Machine-learning estimates, not calculations

Hf0.5Zr0.5O2 in hafnia's polar orthorhombic form, with Hf and Zr in alternate (001) planes, Li on Hf's site next to a vacancy of Zr
functional: estimated HSE06
binding energy (positive if they attract) (Li_Hf(-3) + v_Zr(-4) → Li_Hf–v_Zr(-7)): -1.28 eV

CaF2, N_i(0), fluorite-type
functional: estimated r2SCAN
migration energy: 0.56 eV

wurtzite AlN, Li on Al's site next to interstitial Be
functional: ML-predicted HSE06
binding energy (positive if they attract) (Fermi level at the valence band's top): 1.21 eV

alpha-Al2O3, Na on Al's site next to interstitial N
functional: estimated HSE06
remark: shallow levels aren't counted
ε(0/-1) above the valence band maximum: 2.56 eV

garnet Y3Al5O12, 0 state of Sn atom at an interstitial site
functional: ML-r2SCAN
long-range migration barrier: 0.7 eV

Si2N2O [Cmc21], Cr interstitial immediately neighbouring an interstitial Fe atom
functional: ML-predicted HSE06
remark: shallow levels aren't counted
transition level for +3/+2 relative to the VBM: 0.29 eV

4H-SiC, Al_Si-Sn_Si pair
functional: ML-estimated HSE06
binding energy (positive if they attract) (Fermi level at mid-gap): -0.04 eV

Si-I, substitutional Te on the Si site as a nearest neighbour of the Cr_i defect
functional: estimated HSE06
binding energy of the neutral pair: 0.75 eV

rock-salt MgO, P occupying one Mg site with the V_O defect as its nearest neighbour
functional: estimated HSE06
remark: shallow levels aren't counted
ε(+4/+3) − E_V: 1.85 eV

c-In2O3, Se on O's site next to a vacancy of O
functional: surrogate HSE06
binding energy with the Fermi level at the host's own trapped hole's level: -2.55 eV

ZnS [F-43m], Be_Zn bound to a nearest-neighbour Zn vacancy in charge state -2, zinc-blende
functional: surrogate r2SCAN
migration enthalpy: 1.57 eV

diamond, Sn in place of one C atom paired with interstitial F
functional: estimated HSE06
remark: shallow levels aren't counted
transition level above valence band (0/-1): 1 eV

SiGe, ordered as zinc blende (the real alloy is random), As_Si-Co_i complex
functional: ML-predicted HSE06
reaction energy gain for As_Si(+1) + Co_i(0) → As_Si–Co_i(+1): 0.02 eV

cuprite Cu2O, single Ca atom replacing Cu directly beside one Na atom in place of a host Cu atom
functional: ML-estimated HSE06
neutral complex dissociation energy: 0.19 eV

GaN [P63mc], chromium migration by the interstitial mechanism, wurtzite, charge +2
functional: surrogate r2SCAN
hopping barrier for long-range diffusion: 1.38 eV

rutile SnO2, Sb at a site normally held by Sn in the first coordination shell of Cl substituting for O
functional: ML-estimated HSE06
binding energy at E_F = the conduction band's bottom: -0.61 eV

β-Si3N4, complex of B at a site normally held by Si and a single Li atom replacing Si at nearest-neighbour separation
functional: ML-predicted HSE06
remark: shallow levels aren't counted
transition level above valence band (+1/0): 0.32 eV

monoclinic ZrO2, Lu on Zr's site next to interstitial Cl
functional: surrogate HSE06
remark: shallow levels aren't counted
thermodynamic +2/+1 level above the valence band: 0.5 eV

α-quartz SiO2, K_i-O_i complex
functional: ML-predicted HSE06
binding energy, neutral complex from neutral partners: 5.04 eV

La2O3 [P-3m1], As migration by the interstitial mechanism, hexagonal, charge +1
functional: ML-r2SCAN
migration enthalpy: 1.06 eV

wurtzite BeO [P63mc], In_Be-V_O complex
functional: ML-estimated HSE06
remark: shallow levels aren't counted
position of the -2/-3 level above the VBM: 8.35 eV

zinc-blende GaAs, vacancy of As next to interstitial Li
functional: ML-predicted HSE06
neutral binding energy: 1.51 eV

zinc blende indium monophosphide, vanadium in an interstitial position complexed with Ga incorporated on the In sublattice
functional: surrogate HSE06
pairing energy (E_F = E_v + E_g/2, energy released on pairing): 0.19 eV

m-HfO2, As on Hf's site next to interstitial Cu
functional: estimated HSE06
pair binding energy (As_Hf(-3) + Cu_i(-1) → As_Hf–Cu_i(-4)): 0.86 eV